Estimates, from a fitted model

Columns: ML-estimated forbidden gap [eV]; ML-estimated Debye θ [kelvin]; ML-estimated zero-frequency dielectric constant; ML-estimated enthalpy of formation [eV/atom]
PPb3O4F3: 4.35 207 28.5 -2.16
Co4Ca2Mg(GeN3)2: 0.79 467 20.6 -0.56
C2/m TlCr5O8: 2.24 481 14.3 -2.17
Na3MoN3: 2.14 389 9.9 -0.47
Ba3Li3Fe6P7: 0.32 369 21.5 -0.80
Fd-3m RbAl0.72W1.28S6: 2.11 173 8.0 -0.87
CoMoPb2O6: 1.94 265 38.8 -1.59
Rb0.16Cs1.84AgBr2I: 3.44 108 6.7 -1.48
LaVCuO5: 2.03 396 14.6 -2.59
BiSCl0.78I0.22: 1.76 157 44.9 -0.64
PH4HgCl2.55Br0.45: 3.79 151 8.0 -0.48
Cd0.2Al0.9As0.8Te0.1: 2.00 317 11.1 -0.53
Si0.999Sn0.001: 1.10 634 11.6 -0.08
InSb2Se3.8S0.2Br: 1.41 170 52 -0.44
Cs2Na2AlSF5: 5.98 287 7.2 -2.97
C4CrEr4GaO17: 3.88 458 9.9 -2.63
Rb3BeIO2F6: 5.12 206 5.3 -2.45
Mg0.27Mn0.73GeN2: 2.72 553 11.4 -0.51
K0.57Li0.43HgSbS3: 2.11 168 22.4 -0.59
P-62m Ba3Nb5.76Ru0.24Si4O26: 3.35 462 52 -3.04
Be0.1Mg2.9P2: 1.93 439 12.5 -0.81
Al3.3Ga0.7C3: 2.31 723 15.4 -0.24
P21/c Rb3Er2.98Ho0.02P4S16: 2.94 216 9.5 -1.27
Ge0.04TePb0.96: 0.30 169 401 -0.35
Fe2ZrSe4: 0.43 216 25.3 -0.84
Gd0.6Nd0.4PS4: 3.09 265 11.4 -1.27
Pba2 Gd2Mo2.8W0.2O12: 3.88 317 10.0 -2.61
K0.5Rb1.5TeI6: 1.41 108 9.1 -0.81
BaZn0.1Mg1.9Sb2: 1.02 251 15.3 -0.85
Ta6Sb3P5O35: 4.06 418 13.3 -2.57
MnCr2PbO5: 1.68 371 22.7 -2.01
NiSeBr: 1.10 196 8.8 -0.50